Within ML-r2SCAN meta-GGA, Mg3Cu2O4Cl2 (I4/mmm, No. 139) is found to have a predicted bandgap of 0.51 eV. Within ML-r2SCAN meta-GGA, Mg8O7 (Pmmm, No. 47) is found to have a predicted bandgap of 0.00 eV. Within ML-r2SCAN meta-GGA, Er15Ti5Si12 (P4/mmm, No. 123) (remark: 4f levels left out) is found to have a predicted bandgap of 0.00 eV. Cu2CdGe3S8 (R-3m) was studied in ML-r2SCAN meta-GGA, where its predicted bandgap equals 0.43 eV.